compound, space group, functional, remark, result
amorphous Sb₀.₃₂Se₀.₁₁S₀.₅₇, -, ML-r²SCAN+rVV10, a learned potential made the glass, formation energy -0.12 eV/atom
AgMg(110) bonded to MoN(101̄1), -, ML-r²SCAN+rVV10, this method failed a lab check, interfacial cleavage energy 2.29 J m⁻²
P4/mmm PdHg(101) on P63/mmc InSe(0001), -, ML-r²SCAN+rVV10, this method failed a lab check, work of separation (WoS) 0.50 J m⁻²
MoRh₃ on an InGaAs₂(110) substrate, -, ML-r²SCAN with HSE06 band edges, this method failed a lab check, Schottky barrier height for electrons -0.08 eV
amorphous Ti₀.₅₃Nb₀.₃₆Ge₀.₁₁O₂.₁₈, -, ML-r²SCAN+rVV10, a learned potential made the glass, formation energy -2.95 eV/atom
Tl2PdF4, P4/mmm, ML-DFT-r2SCAN, -, electron band mass 1.27 m₀
Lu4MgCdTe4S4, P-1, ML-PBE0, -, static dielectric constant ε_0 16.4
amorphous P₀.₆₆Al₀.₃₄O₂.₁₆, -, ML-DFT-r2SCAN, a learned potential made the glass, low-frequency dielectric constant 4.58